At the ML-r2SCAN+rVV10 level, magnesium aluminate (110) covered by lithium oxide (111), lattice match 2 (remark: this method failed a lab check) shows an ideal work of separation of 1.08 J/m2.